Compound & Space group & Case & Functional & Remark & Result \\
\hline
PdZr$_3$O & Cmcm & (0 1 0) slab & ML-DFT-r2SCAN & - & workfunction 3.65 eV \\
a-Al$_{0.53}$B$_{0.47}$O$_{0.896}$N$_{0.403}$ & - & - & ML-r2SCAN+rVV10 & a learned potential made the glass & Young's modulus of elasticity 132 GPa \\